Surrogate-model predictions for materials that may not exist (not calculations)

We ran ML-r²SCAN+rVV10 with HSE06 band edges on P63/mmc NbSe2(0001) on P-4m2 Ga2SbP(001) [zincblende (100)] (remark: this method failed a lab check) and found that its electron Schottky barrier is 0.83 eV.
We ran ML-r²SCAN+rVV10 on Sn4Rh2P (R-3m, no. 166) and found that its enthalpy of formation is -0.31 eV/atom.
We ran an ML model of a dielectric-dependent hybrid + SOC on the interface of PbSnO3 with BaTiO3, pseudomorphic on PbTiO3(001) (remark: this method failed a lab check) and found that its valence band lineup (first layer measured from the second layer) is 0.24 eV.
We ran ML-r2SCAN on amorphous GeO2-TiO2-Al2O3 (27.8 mol% TiO2 and 11.1 mol% Al2O3, balance GeO2) (remark: a learned potential made the glass) and found that its DC dielectric constant is 9.1.
We ran ML-r2SCAN on amorphous Si0.72Mg0.16La0.12OxNy (N/(N+O) = 0.38) (remark: a learned potential made the glass) and found that its predicted Eg including tail states is 3.30 eV.
We ran ML-r²SCAN+rVV10 on BaLi3Bi5Se10 (C2/c, no. 15) (remark: without LO-TO splitting) and found that its ω_max(Γ) is 278 cm⁻¹.
When substitutional tin on the indium site (Sn_In) in In3AlN4 (Cm, no. 8) is calculated with ML-HSE06 (remark: further charges may be stable), the (+/0) defect level above the top of the valence band is 1.38 eV.
We ran ML-r²SCAN+rVV10 on Tl2PuS3(10-1) (P21/m, no. 11) (from the bulk band edges) and found that its ionisation energy is 4.90 eV.
When Cmcm Fe3Al2Si4 (001) on P63/mmc GaS (0001) is calculated with ML-r²SCAN+rVV10 with HSE06 band edges (remark: this method failed a lab check), the electron Schottky barrier is 0.45 eV.
We ran ML-r²SCAN+rVV10 on BaAg2SiSeS3(010) (Cm, no. 8) and found that its ionisation energy is 5.26 eV.
When La6HfSiP2O17 (P21/m) is calculated with ML-r2SCAN, the predicted electronic band gap is 3.45 eV.
When the Pm-3m ThTe (110)/Cmce Bi2TeO6 (110) interface is calculated with ML-r²SCAN+rVV10 (remark: this method failed a lab check), the ideal work of separation (W_sep) is 4.18 J/m^2.
When the interface of AlAs with In0.25Al0.75As0.25P0.75, pseudomorphic on GaAs(001) is calculated with ML-HSE06 + SOC (remark: this method failed a lab check), the valence band lineup (first layer measured from the second layer) is 0.17 eV.
When a neutral missing sulfur atom (v_S) in NiTiS2 (P3m1, no. 156) (S-rich growth conditions) is calculated with ML-r2SCAN, the E_form is 3.09 eV.
When Zr2Ga(10-11) (P63/mmc, no. 194) is calculated with ML-r2SCAN, the E_vac − EF is 3.62 eV.
We ran ML-r²SCAN+rVV10 with HSE06 band edges on the Nb (110)/ScN (001) interface and found that its electron Schottky barrier is -0.43 eV.
When amorphous Ga26As36Se38 is calculated with ML-HSE06 (remark: a learned potential made the glass), the predicted gap without tail states is 2.09 eV.
When the interface between Co2Si and AlN (10-10) is calculated with ML-r²SCAN with HSE06 band edges (remark: this method failed a lab check), the electron Schottky barrier is 2.78 eV.
When the (201) surface of Cs2K2IrO4 (C2/m) is calculated with ML-r2SCAN, the ionisation energy is 1.81 eV.
We ran ML-r2SCAN on a dilute Mg impurity in zirconium (P63/mmc, no. 194) and found that its heat of solution with respect to the pure elemental solute is 0.23 eV.
When amorphous Se75Ta25 oxide is calculated with ML-HSE06 (remark: a learned potential made the glass), the predicted Eg including tail states is 4.17 eV.
We ran ML-r2SCAN on Ag2TeS (Cmc21) and found that its electron-phonon resistivity at 300 K is 85 uOhm cm.
We ran ML-r2SCAN on LaPO2(ClO3)4·H2O (P21) and found that its enthalpy of formation is -0.96 eV/atom.
We ran ML-HSE06 + SOC on the interface of AlSb with In0.25Al0.6875Ga0.0625As, pseudomorphic on In0.375Al0.625As(001) (remark: this method failed a lab check) and found that its valence band lineup (first layer measured from the second layer) is 0.88 eV.